Compound, Symmetry, Method, Result
hexagonal Li11N4H, "P63mc, hexagonal", ML-r2SCAN shifted to the HSE06 gap + SOC, refractive index at 589 nm 2.29
orthorhombic Y2RhSb, "Pnma, orthorhombic", ML-r2SCAN, resistivity times mean free path along worst axis 133 ×10⁻¹⁶ Ω m²
tetragonal CaAl2Se4, "P4/nbm, tetragonal", ML-r2SCAN+rVV10, electron mass (along c) 0.38 m_e
Rh(111) on RuSi(110) (caesium chloride structure), -, ML-r2SCAN+rVV10, spacing 2.04 Å
tetragonal Fe6Si3RuSe2, "P-4m2, tetragonal", ML-r2SCAN, least unscreened plasma energy over polarisations 1.27 eV
monoclinic Mg3NbFe2O8, "C2/m, monoclinic", ML-r2SCAN+U, Curie Weiss temperature -35 K
monoclinic BaCa2YCu10WO12, "C2/m, monoclinic", ML-r2SCAN+U, largest spin moment within a sphere 0.49 μB
tetragonal SrPtSe6, "P4/mmm, tetragonal", ML-r2SCAN, highest plasma frequency 2.84 eV
alpha-ZnCl2, -, ML-r2SCAN+rVV10 shifted to the HSE06 gap, Abbe number 41.9
orthorhombic Y5Sc2O12, "Pmn21, orthorhombic", ML-r2SCAN+U and HSE06, largest longitudinal d 3.2 pC/N
trigonal Sc2NbCrS5, "P-31m, trigonal", ML-HSE06, largest atomic moment 3.11 μB
monoclinic Mn2Cu3Ni3N2, "Cm, monoclinic", ML-r2SCAN, magnetisation 0.006 T